{"compound": "YH2/ZnO(0001) interface", "method": "ML-r²SCAN with HSE06 band edges", "remark": "this method failed a lab check", "n-type barrier height [eV]": -0.4}
{"compound": "Fd-3m MgIn2S4(100) on R-3m GeSb2Te4(0001)", "method": "ML-r²SCAN+rVV10 with HSE06 band edges", "VBO (film relative to the substrate) [eV]": -2.4}
{"compound": "amorphous Ga55Al45 oxide", "method": "ML-r²SCAN+rVV10", "remark": "a learned potential made the glass", "density (d) [g cm⁻³]": 4.4}
{"compound": "ordered LaSn0.25Si0.75", "space_group": "Pmm2", "method": "ML-DFT-r2SCAN", "plasma frequency [eV]": 2.7}
{"compound": "ScAsS3", "space_group": "Pnma", "system": "at 300 K", "method": "ML-r²SCAN+rVV10", "lattice thermal conductivity κl in the absence of isotopic disorder [W/mK]": 4}
{"compound": "CuNiPt2O6", "space_group": "Cmmm", "method": "ML-r²SCAN+U+rVV10", "formation enthalpy [eV/atom]": -0.8}
{"compound": "elemental tantalum", "space_group": "Pm-3n", "system": "bismuth dissolved at low concentration", "method": "ML-DFT-r2SCAN", "solution energy relative to the elemental solute [eV]": 0.5}
{"compound": "K2Au2SnS4", "space_group": "P-1", "system": "substitutional N on the S site", "method": "ML-DD-RSH-CAM", "remark": "further charges may be stable", "E(+/0) - E_VBM [eV]": 0.5}
{"compound": "rock salt-type TiC(110) covered by Ag(001)", "method": "ML-r²SCAN+rVV10", "remark": "this method failed a lab check", "work of separation (WoS) [J/m2]": 2.4}
{"compound": "AgPdGa2Se4", "space_group": "I-4", "system": "(121) slab", "method": "ML-DFT-r2SCAN", "surface formation energy [J/m2]": 0.4}
{"compound": "Ba2Nb15O32", "space_group": "R-3", "system": "neutral vacancy on the Ba sublattice, Ba-rich regime", "method": "ML-DFT-r2SCAN", "E_form [eV]": 4.6}
{"compound": "Pb(001) on ThO2(111) (fluorite structure)", "method": "ML-r²SCAN+rVV10 with HSE06 band edges", "n-type barrier height [eV]": 2.6}
{"compound": "interface of AlSb with ZnxCd1−xSe (x = 0.1875) on a (110) InAs substrate", "method": "ML-HSE06 with spin–orbit coupling", "remark": "this method failed a lab check", "VBO (first layer relative to the second layer) [eV]": 1.3}
{"compound": "Mg2In2S5 (2L)", "method": "ML-r²SCAN+rVV10", "remark": "this method failed a lab check", "interlayer separation energy [J/m2]": 0.33}
{"compound": "NaI(100)/ThCu2P2(10-11) heterojunction", "method": "ML-r²SCAN+rVV10 with HSE06 band edges", "VBO (film relative to the substrate) [eV]": -2.4}
{"compound": "SiSnTeSe", "space_group": "C2", "system": "substitutional Nb on the Te site", "method": "ML-r²SCAN with HSE06 band edges", "remark": "further charges may be stable", "E(+/0) - E_VBM [eV]": 0.2}